orthorhombic InCa₃As₃ (Pnma, No. 62) by ML-r2SCAN+rVV10 (remark: without LO-TO splitting) => ω_max(Γ) 252 cm⁻¹
Ti2CPdSb2 (R3m) by ML-r2SCAN meta-GGA (remark: without LO-TO splitting) => ω_max(Γ) 554 cm⁻¹
orthorhombic Na₂RbPO₄ (Pmn2₁, No. 31) by ML-r2SCAN+U (remark: without LO-TO splitting) => ω_max(Γ) 1050 cm⁻¹
Ce3NiSiS7 (P63) by ML-r2SCAN meta-GGA (remark: without LO-TO splitting) => ω_max(Γ) 550 cm⁻¹
rhombohedral BiSbS₃ (R3m, No. 160) by ML-r2SCAN+rVV10 (remark: without LO-TO splitting) => ω_max(Γ) 280 cm⁻¹
tetragonal BeYBO₄ (I4̄, No. 82) by ML-r2SCAN meta-GGA (remark: without LO-TO splitting) => ω_max(Γ) 1009 cm⁻¹
orthorhombic Zn₃Hg₂S₅ (Imm2, No. 44) by ML-r2SCANh (remark: without LO-TO splitting) => ω_max(Γ) 334 cm⁻¹
cubic Cr₂MnS₄ (Fd3̄m, No. 227) by ML-r2SCAN meta-GGA (remark: without LO-TO splitting) => ω_max(Γ) 375 cm⁻¹
triclinic Y₁₃Lu₃O₂₄ (P1, No. 1) by ML-r2SCANh (remark: without LO-TO splitting) => ω_max(Γ) 611 cm⁻¹
triclinic W₃InSm₁₈NdO₃₉ (P1̄, No. 2) by ML-r2SCAN meta-GGA (remark: without LO-TO splitting) => ω_max(Γ) 768 cm⁻¹
orthorhombic Ba₃TeO₅Cl₂ (Cmcm, No. 63) by ML-r2SCAN meta-GGA (remark: without LO-TO splitting) => ω_max(Γ) 791 cm⁻¹
monoclinic Mg₃Ba₂Si₄ (C2/m, No. 12) by ML-r2SCAN meta-GGA (remark: without LO-TO splitting) => ω_max(Γ) 398 cm⁻¹
NbNi4B2 (Cmmm) by ML-r2SCAN meta-GGA (remark: without LO-TO splitting) => ω_max(Γ) 668 cm⁻¹
monoclinic IrAsSe₄ (C2/m, No. 12) by ML-r2SCAN+rVV10 (remark: without LO-TO splitting) => ω_max(Γ) 260 cm⁻¹
monoclinic Bi₂TlK₃S₆ (C2/m, No. 12) by ML-r2SCAN+rVV10 (remark: without LO-TO splitting) => ω_max(Γ) 262 cm⁻¹
tetragonal HgTl₂S₄ (I4̄, No. 82) by ML-r2SCAN+rVV10 (remark: without LO-TO splitting) => ω_max(Γ) 316 cm⁻¹